To the reader: each result here is what a machine-learned model estimates the named functional would give, not a calculation or measurement. Some random noise has been added.

ML-estimated HSE06 hybrid DFT | H_Ge–Mg_Ge in zinc-blende SiGe (an ordered alloy) | Eb (neutral defects, energy cost of separating the pair) | 1.8 eV
The ML-estimated HSE06 hybrid DFT result for the binding energy E_b for neutral defects (energy cost of separating the pair) of an Al_Ge-La_Si pair in zinc-blende SiGe (an ordered alloy) is 1.29 eV.
Method: ML-estimated HSE06 hybrid DFT; property: total binding energy (energy released on assembling the neutral cluster from isolated neutral defects); structure: a vacancy with one B and three C on neighbouring lattice sites in α-germanium; value: 0.6 eV.
Note that the ML-estimated HSE06 hybrid DFT interstitial detachment energy (cost of moving the added interstitial far from the cluster, all species neutral) for the zirconium interstitial trapped by the Be4V cluster in diamond cubic Si (#227) is about 2.5 eV.
Here the trap binding energy (last interstitial only, all species neutral, positive if trapped) for the hydrogen interstitial attached to the Sb3V complex in Si is given by ML-estimated HSE06 hybrid DFT as about 2.47 eV.
For the complex formed by calcium at a substitutional site and indium at a substitutional site in Ge, the ML-estimated HSE06 hybrid DFT binding energy (positive if they attract) (between neutral defects) is about 0.7 eV.
In the case of a monovacancy with one Ga substituted in its first shell in α-germanium after capturing nickel at an interstitial site, the sequential binding energy (energy with which the preformed neutral cluster holds one further neutral interstitial) from ML-estimated HSE06 hybrid DFT is 2.9 eV.
Checked the ML-estimated HSE06 hybrid DFT binding energy (isolated defects minus complex) for neutral pair from neutral constituents for the complex formed by a substitutional silver impurity at the germanium site and a substitutional fluorine impurity at the germanium site (Ag_Ge–F_Ge) in zinc-blende Si0.5Ge0.5 (ordered alloy phase) and got about 2.0 eV.
Here the binding energy Eb (neutral defects, positive = bound) for Sn on Si's site next to interstitial Sc in diamond cubic Si (Fd-3m) is given by ML-estimated HSE06 hybrid DFT as about -0.07 eV.
Estimated Eb (> 0 is attractive) for neutral pair from neutral constituents for the tin-aluminum pair (Sn_Ge–Al_i) in zinc-blende Si0.5Ge0.5 (an ordered alloy) (ML-estimated HSE06 hybrid DFT): 0.35 eV.
The interstitial-to-cluster binding energy that ML-estimated HSE06 hybrid DFT assigns to one sodium atom in an interstitial position bound to a cluster of four Mg substituted next to a vacancy in diamond-cubic Ge (Fd-3m) (remark: all defects neutral) is 1.55 eV.
The predicted complex binding energy (neutral pair from neutral constituents, isolated defects minus complex) for a Sb–Al defect pair ($\mathrm{Sb_{Si}}$–$\mathrm{Al_{i}}$) in Si, using ML-estimated HSE06 hybrid DFT, is 0.3 eV.
Density functional theory with ML-estimated HSE06 hybrid DFT puts the Eb (neutral pair from neutral constituents, energy released on pairing) for the vanadium interstitial paired with a substitutional zinc impurity in diamond cubic Si at 2.5 eV.
Modelling a vacancy with one Ga and three Te on neighbouring lattice sites in Si (silicon) with ML-estimated HSE06 hybrid DFT, one finds that the total binding energy (energy released on assembling the neutral cluster from isolated neutral defects) is 10.0 eV.
The short answer is that the ML-estimated HSE06 hybrid DFT interstitial trapping energy for the complex formed when interstitial carbon joins a cluster of three Si substituted next to a vacancy in diamond-cubic Ge (remark: all defects neutral) is 5.09 eV.
With ML-estimated HSE06 hybrid DFT, the total complex binding energy (summed formation energies of the neutral constituents minus that of the neutral cluster) for a complex of one vacancy and three Sb on adjoining lattice sites in silicon is 4.9 eV.
